* CsLiBe<sub>2</sub>I<sub>6</sub> in P-1, no. 2: ML-DFT-HSE06 estimated band gap 4.9 eV